Machine-learning estimates, not calculations

Within ML-estimated HSE, the nitrogen-rhenium pair (N_O–Re_Hf) in monoclinic HfO2 (P2_1/c, no. 14) (remark: shallow levels aren't counted) is found to have a transition level above valence band (+2/+1) of 2.45 eV.
The phosphorus-vacancy pair (P_C–V_C) in 4H-SiC (P6_3mc, no. 186) was studied in ML-predicted HSE (remark: shallow levels aren't counted), where its transition level above valence band (+1/0) equals 2.06 eV.